Machine-learning estimates, not calculations

Ti3AlN(110) with a Sn(110) overlayer was studied in surrogate r2SCAN+rVV10, where its work of separation (WoS) equals 3.5 J m⁻².
P42/nmc Nb4O5(201) on Pnma ZrPtGe(001) was studied in surrogate r2SCAN+rVV10, where its work of separation (WoS) equals 2.3 J m⁻².
Sr2SnS4(100) with a TbMg(110) overlayer was studied in surrogate r2SCAN+rVV10 (remark: this method failed a lab check: work of separation), where its work of separation (WoS) equals 1.4 J m⁻².
a V(110) coating on MoO3(100) (molybdite type) was studied in surrogate r2SCAN+rVV10 (remark: this method failed a lab check: a work of adhesion's change between two substrates), where its interfacial cleavage energy equals 4.1 J m⁻².
Lu(0001) with a HfMo2(110) overlayer was studied in surrogate r2SCAN+rVV10, where its work of separation (WoS) equals 3.6 J m⁻².
Within surrogate r2SCAN+rVV10, KH(100) with a CrB4(101) overlayer (remark: this method failed a lab check: work of separation) is found to have a work of separation (WoS) of 0.9 J m⁻².
Nb3Sn(110) with a TiB2(0001) overlayer was studied in surrogate r2SCAN+rVV10, where its work of separation (WoS) equals 6.3 J m⁻².
AlP(110) with an AgGaTe2(101) overlayer was studied in surrogate r2SCAN+rVV10, where its work of separation (WoS) equals 0.6 J m⁻².